Rough figures, taken from calculations and perturbed at random

Within approximate HSE06, a complex of a Ga substitutional on Al and an Y substitutional on Al in wurtzite AlN is found to have a (0/1+) CTL below the CBM of 5.62 eV.

Si on B's site next to a vacancy of B in BN (F-43m) was studied in approximate HSE06, where its E_b for Fermi energy at the valence band edge (positive if bound) equals -0.18 eV.

A complex of a Sn substitutional on Hf and a Zr substitutional on Hf in monoclinic HfO2 was studied in approximate HSE06, where its E_b for Sn_Hf′′ + Zr_Hf^× ⇌ (Sn_Hf-Zr_Hf)′′ (positive if bound) equals 0.12 eV.

H diffusing interstitially in wurtzite BeO (P63mc) (+1 charge state) was studied in approximate HSE06, where its migration barrier in the (0 0 1) plane equals 1.03 eV.

A complex of a F substitutional on C and F at an interstitial site in 4H-SiC was studied in approximate HSE06, where its (1+/2+) CTL above the VBM equals 2.04 eV.

Within approximate HSE06, B on Si's site next to Ti on Hf's site in HfSiO4 (I41/amd) is found to have a (2-/1-) CTL above the VBM of 4.29 eV.

Diffusion of the Zn_In-V_In complex in bixbyite In2O3 (Ia-3) (-4 charge state) was studied in approximate r2SCAN (remark: The guest and the vacancy have formal charges of one sign, so they may repel, and be kept together only by the definition), where its migration barrier in all three dimensions equals 2.07 eV.

Co diffusing interstitially in wurtzite GaN (P63mc) (+2 charge state, unpaired electrons: 3) was studied in approximate HSE06, where its migration barrier in the (0 0 1) plane equals 1.4 eV.

A vacancy of O next to a vacancy of O in monoclinic ZrO2 (P21/c) was studied in approximate HSE06, where its E_b for V_O^× + V_O^× ⇌ (V_O-V_O)^× (positive if bound) equals -0.04 eV.

Within approximate HSE06, a complex of a Cd-site vacancy and H at an interstitial site in zincblende CdTe is found to have an E_b for neutral defects (positive if bound) of 1.91 eV.

Within approximate HSE06, B on Si's site next to interstitial F in diamond cubic Si (Fd-3m) is found to have an E_b for neutral defects (positive if bound) of 1.41 eV.

Within approximate HSE06, a complex of a C substitutional on O and H at an interstitial site in alpha-Al2O3 (remark: the host may rearrange around C_O–H_i(-3)) is found to have a (3-/1-) CTL above the VBM of 7.69 eV.

Within approximate HSE06, F on O's site next to La on Zr's site in ZrSiO4 (I41/amd) is found to have an E_b for F_O^• + La_Zr′ ⇌ (F_O-La_Zr)^× (positive if bound) of 0.29 eV.

Diffusion of the B_Ge-V_Ge complex in diamond-cubic Ge (Fd-3m) (-2 charge state, unpaired electrons: 1) was studied in approximate HSE06 (remark: The search reached its limit of time before it had tried every likely hop, so a lower path is likelier than usual; At the lowest form or the saddle a carrier is only weakly bound, and spreads over much of the supercell), where its migration barrier in all three dimensions equals 2.4 eV.

A complex of a Cl substitutional on O and a N substitutional on O in β-Ga2O3 (C2/m) was studied in approximate HSE06 (remark: Cl_O–N_O(+4) may not be converged), where its E_b for Cl_O^• + N_O^••• ⇌ (Cl_O-N_O)^•••• (positive if bound) equals -1.36 eV.

Ti diffusing interstitially in rutile GeO2 (P42/mnm) (+2 charge state) was studied in approximate r2SCAN (remark: At the highest saddle the closed shell isn't the lowest electronic state), where its migration energy (E_m) parallel to [0 0 1] equals 2.12 eV.

Within approximate HSE06, a complex of an Y substitutional on La and an O-site vacancy in hexagonal La2O3 is found to have a (2-/0) CTL above the VBM of 5.16 eV.

A B-site vacancy in c-BAs was studied in approximate HSE06 (remark: at or just beyond a band edge in HSE06), where its (0/1+) CTL above the VBM equals 0.21 eV.

A vacancy of O next to a vacancy of Zr in HfZrO4 (Pc) (an ordered alloy) was studied in approximate HSE06, where its (4-/3-) CTL above the VBM equals 4.75 eV.

Within approximate HSE06, a complex of a Cl substitutional on S and a Ti substitutional on Mo in molybdenite (MoS2) (P63/mmc) is found to have a (1-/0) CTL above the VBM of 0.23 eV.

A complex of a P substitutional on Si and a Si-site vacancy in zincblende Si0.5Ge0.5 (F-43m) (ordered alloy structure) was studied in approximate HSE06 (remark: P_Si–v_Si(-3) can rearrange into a lower defect; P_Si–v_Si can rearrange into a lower defect; P_Si(+1) can rearrange into a lower defect), where its E_b for Fermi energy at the conduction band edge (positive if bound) equals 1.08 eV.

C on N's site next to Mg on Si's site in β-Si3N4 (P63/m) was studied in approximate HSE06 (remark: C_N–Mg_Si can rearrange into a lower defect), where its E_b for C_N^× + Mg_Si′′ ⇌ (C_N-Mg_Si)′′ (positive if bound) equals -1.08 eV.

Within approximate r2SCAN, diffusion of the Nb_Ru-V_Ru complex in hcp Ru (P63/mmc) is found to have a migration barrier in all three dimensions of 2.46 eV.

Within approximate HSE06, diffusion of the W_Sn-V_Sn complex in rutile SnO2 (P42/mnm) (-2 charge state) is found to have a migration energy (E_m) parallel to [0 0 1] of 4.17 eV.